Machine-learning estimates, not calculations

1. cubic GaSb (110)/monoclinic As2Te3 (201): estimated r2SCAN+rVV10 work of separation 0.28 J/m^2